Estimated by a model fitted to DFT

Formula, Theory, Remark, Interface separation energy [J m⁻²]
Pm-3m Ni3Si(110) on R-3 MnTiO3(0001), ML-r²SCAN+rVV10, this method failed a lab check: work of separation, 2.1